| compound | functional | remark | Φ$_m$,eff [eV] |
|---|---|---|---|
| crystalline Pt$_3$Mo deposited on amorphous Al$_2$O$_3$, interfacial oxygen 7 nm⁻² | ML-r2SCAN | a learned potential made the glass; this method failed a lab check | 6.32 |
| largely disordered Zn$_3$Os deposited on amorphous HfO$_2$, interfacial oxygen 7 nm⁻² | ML-r2SCAN | a learned potential made the glass; this method failed a lab check | 4.67 |
| WZr deposited on amorphous Al$_2$O$_3$ | ML-r2SCAN | a learned potential made the glass; this method failed a lab check | 3.70 |
| crystalline W$_3$TiN$_4$ deposited on amorphous HfO$_2$ | ML-r2SCAN | a learned potential made the glass; this method failed a lab check | 4.21 |
| Tl$_3$Rh deposited on amorphous ZrO$_2$ | ML-r2SCAN | a learned potential made the glass; this method failed a lab check | 3.93 |
| Ti$_3$Au deposited on amorphous ZrO$_2$ | ML-r2SCAN | a learned potential made the glass; this method failed a lab check | 3.80 |
| MoNi on amorphous HfSiO4 | ML-r2SCAN | a learned potential made the glass; this method failed a lab check | 4.41 |
| LaAl deposited on amorphous Al$_2$O$_3$ | ML-r2SCAN | a learned potential made the glass; this method failed a lab check | 3.39 |
| MnSi deposited on amorphous ZrO$_2$ | ML-r2SCAN | a learned potential made the glass; this method failed a lab check | 4.11 |
| Ca$_3$Tl deposited on amorphous ZrO$_2$ | ML-r2SCAN | a learned potential made the glass; this method failed a lab check | 3.52 |
| AuCd$_3$ deposited on amorphous ZrO$_2$ | ML-r2SCAN | a learned potential made the glass; this method failed a lab check | 3.98 |
| Ba$_3$Ir deposited on amorphous HfO$_2$ | ML-r2SCAN | a learned potential made the glass; this method failed a lab check | 3.24 |
| Ag$_3$Pd deposited on amorphous ZrO$_2$ | ML-r2SCAN | a learned potential made the glass; this method failed a lab check | 4.26 |
| TlRu deposited on amorphous ZrO$_2$ | ML-r2SCAN | a learned potential made the glass; this method failed a lab check | 4.02 |
| Bi$_3$W deposited on amorphous Al$_2$O$_3$ | ML-r2SCAN | a learned potential made the glass; this method failed a lab check | 4.33 |
| AuIr deposited on amorphous Al$_2$O$_3$ | ML-r2SCAN | a learned potential made the glass; this method failed a lab check | 4.96 |